Au3 Sb1 Zn2 (Cmmm, #65) was studied in ML-r²SCAN, where its absorption cross section per particle volume (C_abs/V) for a small sphere immersed in water, 700 to 1350 nm equals 2.38 μm²/μm³.